Estimated by a model fitted to DFT

ML-estimated r²SCAN+rVV10 predicts that Pm-3m LaSn3(110) on P-3m1 ZrSe2(0001) (remark: this method failed a lab check: work of separation) has a work of separation of 0.9 J/m².
ML-estimated r²SCAN+rVV10 gives fcc Pt (111)/trigonal Cs2PtC2 (11-20) (remark: this method failed a lab check: work of separation) a work of separation of 1.5 J/m².
ML-estimated r²SCAN+rVV10 predicts that the Pd (001)/Mg-ended MgB2 (0001) (aluminium diboride structure) interface (remark: this method has passed no lab check, and failed one on pairs that react) has a work of separation of 4.3 J/m².
ML-estimated r²SCAN+rVV10 predicts that orthorhombic BaZnOS (010)/cubic CdS (100) has a work of separation of 0.9 J/m².